ML estimates

Calculations on the (101) surface plane of potassium sodium plutonium oxide K2NaPuO5 in Immm with ML-r²SCAN yield a surface formation energy of 0.44 J/m2. With ML-r²SCAN, we obtain for the (011) surface plane of bismuthyl fluoride (BiOF) in Pnma an ionization potential (IP) of 6.03 eV.